Estimates, from a fitted model

For each compound: ML-estimated band gap energy [eV]; ML-estimated formation enthalpy [eV per atom]; ML-estimated melting point [K]; ML-estimated polycrystalline bulk modulus [GPa]; ML-estimated average atomic volume [Å³]
Na2MnSiO4 is 4.11 -2.54 1418 78 12.90
Br$_{6}$Cs$_{2}$NaSm is 5.11 -2.17 1021 16 37.0
BaBi$_{2}$O$_{4}$ is 3.00 -1.80 1151 26 19.15
Ba$_{3}$Sn$_{0.5}$Bi$_{2.5}$Se$_{8}$ is 0.77 -1.18 1262 39 30.7
Ge$_{2}$MgNaRb$_{3}$Se$_{6}$ is 2.43 -1.11 977 22 29.5
Sr$_{0.04}$Pb$_{0.96}$Se is 0.28 -0.55 1345 51 28.9
Bi$_{2}$Br$_{9}$Tl$_{3}$ is 2.50 -0.82 646 17 33.9
CaCu3O4 is 1.03 -1.40 1429 90 11.28
CrCuKSe$_{3}$ is 0.59 -0.76 1068 38 22.4
CaCuGdS$_{3}$ is 2.44 -1.89 1536 65 20.8
Cs0.25Na0.75SnAs [P63mc] is 0.62 -0.40 906 30 29.1
K$_{1.94}$Rb$_{0.06}$SnBr$_{6}$ [P2$_{1}$/c] is 2.84 -1.41 750 13 33.4
Eu$_{5}$Ge$_{2}$P$_{6}$ [Pbam] is 0.81 -1.09 1533 53 24.8
Mn$_{2}$Na$_{7}$O$_{6}$ is 1.81 -1.75 1230 56 14.11
Li$_{3}$Ca$_{0.7}$Sr$_{0.3}$MnP$_{3}$ is 0.91 -0.85 1352 48 17.27
Si0.026Ge0.966Pb0.006Sn0.002 is 0.64 0.00 944 72 22.8
Pr$_{0.08}$Gd$_{1.92}$TiZnO$_{6}$ is 3.71 -3.29 2008 160 11.89
Co1.6Be0.4GeO4 is 3.28 -1.81 1694 160 10.58
Al$_{2}$Ca$_{3}$S$_{6}$ is 3.83 -1.93 1424 46 23.0
Cs$_{2}$H$_{4}$I$_{2}$Te is 3.90 -0.68 513 9 30.8
Cd$_{0.79}$Hg$_{0.21}$Te is 0.79 -0.43 1184 40 33.5
Cu$_{2}$EuFeS$_{4}$ is 1.03 -0.98 1258 69 19.33
Ga$_{1.8}$Sn$_{0.2}$O$_{3}$ is 4.80 -2.19 1785 180 10.82
Cl$_{6}$GaNaRb$_{2}$ is 5.18 -1.98 796 22 26.6
Ga$_{4}$Ge$_{3}$Na$_{6}$Se$_{14}$ is 2.46 -0.86 901 25 26.0
Tl6Pd(VO5)2 is 1.91 -1.44 954 36 18.28
Al$_{0.85}$Ga$_{0.15}$As$_{0.45}$Sb$_{0.55}$ is 1.51 -0.39 1331 65 25.8
CrNd$_{3}$S$_{6}$ is 1.42 -2.01 1817 80 21.0
In$_{1.1}$Sb$_{0.9}$Te$_{2}$S is 0.71 -0.33 864 32 29.2
ScSe$_{0.98}$S$_{0.02}$I is 2.10 -1.69 1452 24 30.5
KErGa2SnSe7 is 2.09 -1.07 1091 28 27.6
CsPbI1.05Br1.95 is 2.22 -1.30 791 14 41.0